{"compound": "AgMg2InSe4", "space_group": "No. 121", "system": "Br_Se, at the chemical potential limit most favorable to the defect", "method": "ML-r²SCAN+rVV10 with HSE06 band edges", "remark": "further charges may be stable", "formation energy with the Fermi level at midgap [eV]": 0.69}
{"compound": "YN (yttrium nitride)", "space_group": "No. 216", "system": "N_Y, at the chemical potential limit most favorable to the defect", "method": "ML-r²SCAN with HSE06 band edges", "remark": "further charges may be stable", "formation energy with the Fermi level at midgap [eV]": 6.63}
{"compound": "Sr2GeO4 (strontium orthogermanate)", "space_group": "No. 33", "system": "Ne_i", "method": "an ML model of the study of a defect (r²SCAN, against HSE06's band edges)", "remark": "further charges may be stable", "energy of formation of the defect with the Fermi energy at the gap centre, in the growth limit that favours it [eV]": 1.42}
{"compound": "KAlO2 (potassium aluminate)", "space_group": "No. 166", "system": "V_K, at the chemical potential limit most favorable to the defect", "method": "ML-r²SCAN with HSE06 band edges", "remark": "further charges may be stable", "formation energy with the Fermi level at midgap [eV]": -0.84}
{"compound": "Zn2TeSe", "space_group": "No. 160", "system": "Na_Zn", "method": "an ML model of the study of a defect (r²SCAN+rVV10, against HSE06's band edges)", "remark": "further charges may be stable", "energy of formation of the defect with the Fermi energy at the gap centre, in the growth limit that favours it [eV]": 0.45}
{"compound": "Y2O3 (yttrium oxide)", "space_group": "No. 62", "system": "H_i, at the chemical potential limit most favorable to the defect", "method": "ML-r²SCAN with HSE06 band edges", "remark": "further charges may be stable", "formation energy with the Fermi level at midgap [eV]": 0.41}
{"compound": "K2S3O6 (potassium trithionate)", "space_group": "No. 62", "system": "Cu_S", "method": "an ML model of the study of a defect (r²SCAN, against HSE06's band edges, with one trapped carrier's self-interaction removed)", "remark": "further charges may be stable", "energy of formation of the defect with the Fermi energy at the gap centre, in the growth limit that favours it [eV]": 1.64}
{"compound": "BaSiO3", "space_group": "R-3m", "system": "K on Ba's site, in the growth that favours it most", "method": "ML-r²SCAN with HSE06 band edges", "remark": "further charges may be stable", "formation energy with the Fermi level at midgap [eV]": -0.85}
{"compound": "SrLaMgTaO6", "space_group": "No. 7", "system": "Al_Mg, at the chemical potential limit most favorable to the defect", "method": "ML-r²SCAN with HSE06 band edges", "remark": "further charges may be stable", "formation energy with the Fermi level at midgap [eV]": -0.95}
{"compound": "BaCu2GeS4", "space_group": "P3121", "system": "Si on Ge's site, in the growth that favours it most", "method": "ML-r²SCAN+rVV10 with HSE06 band edges", "remark": "further charges may be stable", "formation energy with the Fermi level at midgap [eV]": -0.01}
{"compound": "PbS (lead sulfide)", "space_group": "No. 225", "system": "H_i", "method": "an ML model of the study of a defect (r²SCAN+rVV10, against HSE06's band edges)", "remark": "further charges may be stable", "energy of formation of the defect with the Fermi energy at the gap centre, in the growth limit that favours it [eV]": 1.58}
{"compound": "Cu2CdSiSe4", "space_group": "Pmn21", "system": "interstitial H", "method": "an ML model of the study of a defect (r²SCAN, against HSE06's band edges)", "remark": "further charges may be stable", "energy of formation of the defect with the Fermi energy at the gap centre, in the growth limit that favours it [eV]": 1.83}